Estimates, from a fitted model

For each compound: ML-estimated bulk modulus [GPa]; ML-estimated room-temperature thermal conductivity [W/(m K)]; ML-estimated formation enthalpy [eV/atom]; ML-estimated Debye temperature [kelvins]; ML-estimated rigidity modulus [GPa]
Cd2Cu2OF6: 90, 1.85, -2.0, 337, 33
Ir0.24B0.76O2: 55, 9.7, -1.9, 438, 41
Sc3SiS2 (Immm): 90, 29.5, -1.7, 488, 63
Fe0.03Pt0.97: 290, 45.8, 0.00, 241, 68
K4Ge24: 54, 8.7, -0.07, 274, 31
NbC0.8676N0.0964: 290, 31.4, -0.73, 687, 180
MnSn3O6 (Cmmm): 110, 4.03, -1.8, 370, 50
Au13Ge4: 120, 23.3, 0.01, 144, 20
TmSiCrPd: 120, 4.29, -0.70, 297, 56
Sc3B2: 100, 23.4, -0.60, 528, 63
PbC2N2O2: 33, 1.57, -0.54, 230, 16
Ni3P3NO11: 90, 3.38, -1.9, 531, 52
Ti3Si0.2Ge0.8C2: 180, 34.3, -0.9, 729, 130
TaSiTe: 48, 12.7, -0.49, 231, 37
Mg0.08Mn0.0036Al1.99Zn0.74Fe0.1764O4: 210, 7.8, -3.1, 751, 100
Lu0.17Rh0.83: 190, 34.1, -0.29, 336, 90
V0.26Mo0.74Au4: 170, 16.0, 0.09, 181, 40
TbCl3O12: 36, 1.91, -0.64, 290, 15
NiAu4: 170, 101, 0.03, 190, 37
Nb0.22Mo0.78: 240, 118, -0.09, 423, 110
H2P: 6.3, 5.2, 0.00, 248, 4.7
Na3B5Pd9: 130, 31.8, -0.30, 293, 45
Yb5Ir2: 57, 4.46, -0.57, 148, 20
CdBr: 21, 1.11, -0.80, 138, 9
Ca(FeGe3)4: 110, 4.38, -0.15, 384, 58
Ba0.7Cu0.3FeNiP2: 90, 8.0, -0.72, 361, 53
gallane: 9, 6.0, 0.17, 257, 7.9
NaAlGe2O6: 120, 5.4, -2.4, 579, 67
MnFeO3: 180, 6.5, -1.9, 532, 70
RbCdI3: 15, 0.372, -1.1, 115, 7.0
Ce0.7La0.3N0.94: 130, 6.1, -1.7, 360, 63
GdAgSn: 69, 2.24, -0.59, 254, 40